Within ML-r²SCAN+rVV10, bilayer WSe2 (remark: this method failed a lab check) is found to have a work of separation of 0.350 J/m².

Zr2Cu3 [P4/nmm] was studied in ML-r²SCAN+rVV10, where its bulk modulus equals 137 GPa.

amorphous HfO2-Na2O (molar ratio 79.5:20.5) was studied in ML-r²SCAN+rVV10 (remark: a learned potential made the glass), where its Young's modulus equals 104 GPa.

Substitutional Pr on the La site (Pr_La) in La2O3 [C2/m] (optimal growth conditions for forming the defect) was studied in ML-r²SCAN with HSE06 band edges (remark: further charges may be stable), where its formation energy with Fermi level in mid gap equals 0.13 eV.

Within an ML model of a dielectric-dependent hybrid with spin–orbit coupling, β-AlGaO3/β-Al0.75Ga1.25O3 on β-Al1.5In0.25Ga0.25O3(−201) (remark: this method failed a lab check) is found to have a hole barrier from the first layer into the second of -0.09 eV.

Within ML-r2SCAN, Hf7Sc10AlC11 [C2/m] is found to have a plasma frequency of 2.01 eV.

BaZn2P2 [P321] was studied in ML-HSE06, where its electronic permittivity equals 9.8.

TmPd2Zn [Fm-3m] was studied in ML-r2SCAN, where its plasma frequency equals 6.50 eV.

Within ML-HSE06 with spin–orbit coupling, MgZnO (37.5% Mg)/InGaN (6.25% In), pseudomorphic on GaN(0001) (remark: this method failed a lab check) is found to have an electron barrier from the first layer into the second of -0.35 eV.

Within ML-HSE06, N on O's site in KSrSbO3 [P213] (remark: further charges may be stable) is found to have a transition level above valence band (0/-1) of 2.02 eV.

Within ML-r2SCAN, Yb3Ge5 in contact with AlSb(110) is found to have an interface energy of 0.30 J/m².

Y3Mg3Rh2Al [P-62m] was studied in ML-r2SCAN, where its predicted band gap equals 0.00 eV.

a cubic Na2Se(111)/orthorhombic SrCaSi(100) stack was studied in ML-r²SCAN+rVV10 with HSE06 band edges, where its valence offset (film less substrate) equals -2.50 eV.

La3Al2Zn3InCu [F-43m] was studied in ML-r2SCAN, where its formation energy equals -0.40 eV/atom.

Within ML-HSE06 with spin–orbit coupling, InAlAs (75% In)/Al0.8125Ga0.1875As0.5Sb0.5, pseudomorphic on GaAs(001) (remark: this method failed a lab check) is found to have an electron barrier from the first layer into the second of 0.40 eV.

Within ML-r2SCAN, Sc2ZrRe5 [R-3m] is found to have a shear modulus of 72 GPa.